intermetallic TaW2 (10-10) surface (P-3c1) by ML-r²SCAN → work function 4.16 eV